Machine-learning estimates, not calculations

{"formula": "monoclinic ZrO2", "sg": "P21/c", "case": "nearest-neighbour configuration of Ge on the Zr sublattice and a single I atom replacing O", "xc": "ML-predicted HSE06", "remark": "shallow levels aren't counted", "location of ε(+3/+1) above the valence band edge [eV]": 0.72}
{"formula": "θ-Al2O3", "case": "Co atom at an interstitial site with charge +3", "xc": "ML-predicted r2SCAN", "migration energy [eV]": 1.39}